Machine-learned estimates follow: all values approximate what the named method would give, and none is a calculation or measurement. Some random noise has been added.

Note that the surrogate HSE06 hybrid DFT association energy (energy released on pairing) for neutral pair from neutral constituents for the O_i–Pd_i complex in diamond cubic silicon (Fd-3m, #227) is 0.62 eV.
Result for the Na (110)/Sc₂O₃ (110) interface after the addition of boron at a dose of 1.2e15 cm^-2 (remark: this method failed a lab check: a work of adhesion's change between two substrates), surrogate r²SCAN+rVV10 level, relaxed film-substrate work of separation: 1.0 J/m².
The surrogate HSE06 hybrid DFT number for the neutral-interstitial binding energy of one platinum atom in an interstitial position attached to a complex of one vacancy and two Se on adjoining lattice sites in silicon-I is 2.8 eV.
Question: For the Al₃Sc (111)-on-VSi-terminated V₃Si (001) interface carrying magnesium at 8.4 atoms per nm² (remark: this method has passed no lab check, and failed one on pairs that react), what is the work of separation after relaxation in surrogate r²SCAN+rVV10? Answer: 1.7 J/m².
Applied to a defect pair of substitutional Hf and substitutional O in diamond-cubic Ge, surrogate HSE06 hybrid DFT gives the complex binding energy for neutral defects (> 0 is attractive) as 3.8 eV.
The surrogate HSE06 hybrid DFT prediction for the pair binding energy for neutral pair from neutral constituents (> 0 is attractive) of Ru$_{\mathrm{Ti}}$–Se$_{\mathrm{O}}$ in anatase O$_{2}$Ti is 0.86 eV.
[surrogate HSE06 hybrid DFT] The binding energy Eb for neutral pair from neutral constituents (energy released on pairing) for interstitial Ta next to interstitial Zr in diamond cubic Si (Fd-3m) is 1.24 eV.
The surrogate HSE06 hybrid DFT prediction for the binding energy (positive if they attract) (between neutral defects) of Hf on Si's site next to interstitial S in zinc-blende SiGe (F-43m, an ordered alloy) is about 1.72 eV.
Result for Bi on N's site next to Ru on N's site in Si2N2O (Cmc21), surrogate HSE06 hybrid DFT level, pair binding energy (neutral defects, isolated defects minus complex): 1.5 eV.
The pair binding energy (neutral pair from neutral constituents, isolated defects minus complex) that surrogate HSE06 hybrid DFT assigns to the complex formed by a La atom occupying an Y lattice site and a Co interstitial defect in cubic Y$_2$O$_3$ (Ia$\bar{3}$) is 0.88 eV.
With surrogate r2SCAN meta-GGA, the impurity-modified work of separation for Cu (001) bonded to Ta-terminated TaB₂ (0001) with nitrogen at a dose of 3.8e14 cm^-2 in between (remark: not checked against measurements) is 3.0 J/m².
This section concerns fluorine at an interstitial site located at the Si (110)/Pt₇Cu boundary (remark: an idealized interface), whose bulk-to-interface segregation energy in surrogate r2SCAN meta-GGA is about -0.89 eV.
System: Hf on Si's site next to interstitial Cl in diamond cubic Si (Fd-3m); functional: surrogate HSE06 hybrid DFT; Eb (energy released on pairing) for neutral defects: 2.06 eV.
Using surrogate HSE06 hybrid DFT, we find that the pair binding energy for neutral defects (> 0 is attractive) for a Fe-on-Zr substitution paired with a Ca-on-Zr substitution in monoclinic zirconia is 0.31 eV.
With the surrogate r2SCAN meta-GGA functional, the segregation energy (negative when the best interface site is more stable than a site inside the semiconductor) for tin occupying one Si site at the ErSi/SiGe (001) interface (remark: an idealized interface) works out to 0.0 eV.
Density functional theory with surrogate HSE06 hybrid DFT puts the binding energy (neutral defects, positive if bound) for a complex of a Si substitutional on Zr and a vanadium interstitial in baddeleyite (ZrO$_{2}$) at 2.32 eV.
In surrogate HSE06 hybrid DFT, the pairing energy (positive means attraction) for neutral pair from neutral constituents associated with the (Al_Zn–Bi_Se) defect complex in ZnSe (zinc(II) selenide) is 2.25 eV.
